Estimates, from a fitted model

For each compound: ML-estimated volume per atom V₀ [Å³ per atom]; ML-estimated thermal conductivity [W/m·K]
TmLa2BrO4, 18.13 2.9
monoclinic BiTe2IO5 (space group No. 14), 18.58 1.1
Ru2ErLaN, 18.16 13
Er3Ni13O2, 12.74 21
Eu2Si2CdO7, 14.20 3.2
C7H5Fe2O2Re, 12.51 3.6
AsH2NaF2, 13.48 1.2
BiCs3BaAs4S14, 29.2 0.53